Surrogate-model predictions

We ran ML-HSE06 on a nearest-neighbor pair of a Zn atom occupying a Ga site and Ge on the Ga site in α-GaN and found that its energy lowering upon pairing, Ge_Ga(+1) + Zn_Ga(-1) → Ge_Ga–Zn_Ga(0) is 0.52 eV.
We ran estimated HSE06 on a nearest-neighbor pair of substitutional La on the Ga sublattice and substitutional La on the Ga sublattice in β-Ga2O3 and found that its defect-pair binding energy for La_Ga(0) + La_Ga(+1) → La_Ga–La_Ga(+1) is 0.18 eV.